Estimates from a network trained on simulations.

Ibam SiS2(010) on Pnma SrCaSn(101)
functional: ML-r2SCAN+rVV10
remark: this method failed a lab check
work of separation per unit area: 0.49 J/m^2

SrIn2Se2Te2 (space group Cccm)
functional: ML-r2SCAN+rVV10
remark: without LO-TO splitting
highest phonon wavenumber at q = 0 (without LO–TO splitting): 227 1/cm

Ta₃B₄/Si(110) interface, with interfacial Ge
functional: ML-r2SCAN meta-GGA
interface energy: 1.50 J/m^2

NbWCr₄ (space group F-43m)
functional: ML-r2SCAN meta-GGA
rigidity modulus: 73 GPa

Ni5Ga3 on SiGe(001)
functional: ML-r2SCAN with HSE06 band edges
remark: this method failed a lab check
n-SBH: 0.68 eV

β-Al₀.₅In₀.₅GaO₃/β-AlGaO₃ heterojunction on a (001) β-Al₀.₅In₀.₂₅Ga₁.₂₅O₃ substrate
functional: an ML model of a dielectric-dependent hybrid + spin-orbit coupling
remark: this method failed a lab check
conduction band offset (β-AlGaO₃ relative to β-Al₀.₅In₀.₅GaO₃): 0.87 eV

LuIn2Bi3O9 (space group R3c)
functional: ML-r2SCAN meta-GGA
high-frequency dielectric constant: 5.22

LiNTeO₆ (space group P-31c)
functional: ML-GW (G₀W₀@HSE06)
estimated Eg: 6.12 eV

Ca₂Mg₂Co (space group I4/mmm)
functional: ML-r2SCAN+rVV10, from the Fermi surface
directionally averaged Drude plasma energy: 4.05 eV

Ca₄GdO(BO₃)₃ (space group Pbca), 300 K
functional: ML-r2SCAN meta-GGA
κ_lat without phonon-isotope scattering: 1.57 W/(m K)

CoPdZn2 (space group P4/mmm), (311) surface
functional: ML-r2SCAN meta-GGA
WF: 4.39 eV

amorphous S₀.₆₈Ge₀.₂₈Sb₀.₀₄
functional: ML-r2SCAN+rVV10
remark: a learned potential made the glass
Young's modulus of elasticity: 14.1 GPa

amorphous Sb54Mg22Y19Sc5 oxide
functional: ML-r2SCAN meta-GGA
remark: a learned potential made the glass
estimated E_gap (incl. tail states): 3.04 eV

GaAs₀.₅Sb₀.₅/GaAs₀.₆₂₅Sb₀.₃₇₅ heterojunction on a (001) GaAs substrate
functional: ML-HSE06 + spin-orbit coupling
remark: this method failed a lab check
valence band offset (GaAs₀.₅Sb₀.₅ relative to GaAs₀.₆₂₅Sb₀.₃₇₅): 0.09 eV

amorphous silicon aluminum strontium oxynitride (Si₀.₅₄Al₀.₂₅Sr₀.₂₁O₁.₀₁₃N₀.₄₃₄)
functional: ML-r2SCAN meta-GGA
remark: a learned potential made the glass
estimated E_gap (incl. tail states): 3.42 eV

ZrCo₄Ga₃ (space group R-3m)
functional: ML-r2SCAN meta-GGA
estimated Eg: 0.00 eV

Ho₂Zr₃SnSe₃O₈ (space group Ia-3), 300 K
functional: ML-r2SCAN meta-GGA
κ_lat without phonon-isotope scattering: 3.8 W/(m K)

NdSiC₆(01-12) surface (space group P3m1)
functional: ML-r2SCAN meta-GGA
WF: 3.31 eV

Ti₂Ga₃/In₂AsP(001) interface
functional: ML-r2SCAN with HSE06 band edges
remark: this method failed a lab check
n-SBH: -0.07 eV

film of hexagonal MoS₂(0001) on Cs₂P₃(111)
functional: ML-r2SCAN+rVV10 with HSE06 band edges
valence band offset (MoS₂ relative to Cs₂P₃): -0.92 eV

La₄AlZn₃Cu₁₆ (space group Cmcm), Zn and Cu on each other's sites, charge: 0
functional: ML-r2SCAN meta-GGA
formation energy of a close antisite pair: -0.06 eV

Cs₂Rb₃Na₂Li₈V₅O₂₀ (space group I-42m)
functional: ML-r2SCAN+rVV10, without spin-orbit coupling, averaged at 300 K, over all directions
average hole effective mass: 8.9 m_0

LaMg₆In₂(001) surface (space group P4/mmm)
functional: an ML model of the study of adsorption in HSE06 (starting from r2SCAN's structures)
energy of oxygen adsorption with the Heyd–Scuseria–Ernzerhof (HSE06) functional: -1.89 eV

ordered Ga₀.₂₅Al₀.₇₅P (space group P-43m), Pd_Al
functional: an ML model of the study of a defect (r2SCAN, against HSE06's band edges, with one trapped carrier's self-interaction removed)
remark: further charges may be stable
defect formation energy E_f (EF at midgap, most favorable chemical potentials): 2.39 eV